# Learned estimates of DFT results for possibly hypothetical materials

Task: estimate the ML-r2SCAN+rVV10 result for corundum-type Al2O3 (01−12) covered by Rh (111) (remark: this method failed a lab check).
Answer: separation work 1.54 J/m2